These calculated values have been blurred a little, so none is exact

A nearest-neighbor pair of a vacancy on the Al site and substitutional Ga on the Al sublattice in θ-Al2O3 was studied in approximate HSE06 (remark: Ga_Al–v_Al(-3) may not be converged; v_Al(-3) may not be converged), where its equilibrium binding energy at mid-gap equals 0 eV.